Output of a DFT surrogate for real and hypothetical materials (not calculations)

[ML-r²SCAN+rVV10 with HSE06 band edges] cubic NdTe(100) on a tetragonal BaS₃(001) substrate (remark: this method failed a lab check; 4f levels left out): electron barrier height = 0.50 eV
[ML-r²SCAN+rVV10 with HSE06 band edges] cubic Au(110) on an orthorhombic Sr₂Sn(100) substrate (remark: this method failed a lab check): electron barrier height = 0.37 eV
[ML-r²SCAN+rVV10 with HSE06 band edges] tetragonal Pt₂Si(101) on a tetragonal AgInS₂(110) substrate (remark: this method failed a lab check): electron barrier height = 0.34 eV
[ML-r²SCAN+rVV10 with HSE06 band edges] cubic YPt₂(110) on a rhombohedral CaSnF₆(01-12) substrate (remark: this method failed a lab check): electron barrier height = 0.68 eV
[ML-r²SCAN+rVV10 with HSE06 band edges] cubic LaSe(100) on a rhombohedral CdCN₂(01-12) substrate (remark: this method failed a lab check): electron barrier height = 0.96 eV
[ML-r²SCAN+rVV10 with HSE06 band edges] tetragonal Zr₅Te₄(100) on a rhombohedral GaBO₃(10-14) substrate (remark: this method failed a lab check): electron barrier height = 1.14 eV
[ML-r²SCAN+rVV10 with HSE06 band edges] cubic Ir(110) on a cubic LaAlO₃(110) substrate (remark: this method failed a lab check): electron barrier height = 1.84 eV
[ML-r²SCAN+rVV10 with HSE06 band edges] cubic Cu(100) on an orthorhombic YScO₃(001) substrate (remark: this method failed a lab check): electron barrier height = 3.10 eV
[ML-r²SCAN+rVV10 with HSE06 band edges] Pnma IrSi(101) on Aea2 Si2CN4(100) (remark: this method failed a lab check): electron barrier height = 3.50 eV
[ML-r²SCAN+rVV10 with HSE06 band edges] tetragonal Ta₂Ni(211) on a cubic ZnGa₂O₄(100) substrate (remark: this method failed a lab check): electron barrier height = 0.43 eV
[ML-r²SCAN+rVV10 with HSE06 band edges] cubic Cu(110) on a tetragonal CdCl₂(110) substrate (remark: this method failed a lab check): electron barrier height = 0.73 eV
[ML-r²SCAN+rVV10 with HSE06 band edges] cubic Au(111) on a cubic MgSe(100) substrate (remark: this method failed a lab check): electron barrier height = 1.16 eV
[ML-r²SCAN+rVV10 with HSE06 band edges] cubic Nb₃Ge(111) on an orthorhombic Sr₃SiO(010) substrate (remark: this method failed a lab check): electron barrier height = 0.66 eV
[ML-r²SCAN+rVV10 with HSE06 band edges] cubic ScSe(100) on a cubic GaAs(110) substrate (remark: this method failed a lab check): electron barrier height = 0.79 eV
[ML-r²SCAN+rVV10 with HSE06 band edges] cubic Ir(111) on a monoclinic Ta₂O₅(100) substrate (remark: this method failed a lab check): electron barrier height = 1.28 eV
[ML-r²SCAN+rVV10 with HSE06 band edges] rhombohedral Ni₃S₂(10-11) on a cubic GaN(110) substrate (remark: this method failed a lab check): electron barrier height = 1.06 eV
[ML-r²SCAN+rVV10 with HSE06 band edges] cubic Co₂FeAl(111) on an orthorhombic Cu₂CdSiSe₄(110) substrate (remark: this method failed a lab check): electron barrier height = 0.54 eV
[ML-r²SCAN+rVV10 with HSE06 band edges] tetragonal TiAl(001) on a tetragonal CaCrO₄(100) substrate (remark: this method failed a lab check): electron barrier height = 0.19 eV
[ML-r²SCAN+rVV10 with HSE06 band edges] hexagonal TaSi₂(0001) on a monoclinic PrCuS₂(001) substrate (remark: this method failed a lab check; 4f levels left out): electron barrier height = 0.85 eV
[ML-r²SCAN+rVV10 with HSE06 band edges] cubic Au(111) on a monoclinic Lu₂Si₂O₇(110) substrate (remark: this method failed a lab check): electron barrier height = 3.20 eV
[ML-r²SCAN+rVV10 with HSE06 band edges] Pm-3m TbHg(100) on Fm-3m Mg2Sn(111) (remark: this method failed a lab check; 4f levels left out): electron barrier height = -0.13 eV
[ML-r²SCAN+rVV10 with HSE06 band edges] cubic Pt(110) on an orthorhombic TaVO₅(010) substrate (remark: this method failed a lab check): electron barrier height = 0.38 eV
[ML-r²SCAN+rVV10 with HSE06 band edges] Cmcm TiSi2(001) on P21/c Ba2TiO4(10-1) (remark: this method failed a lab check): electron barrier height = 1.89 eV
[ML-r²SCAN+rVV10 with HSE06 band edges] hexagonal Ta₂AlC(0001) on a rhombohedral Ba₂BiSbO₆(11-20) substrate (remark: this method failed a lab check): electron barrier height = 0.85 eV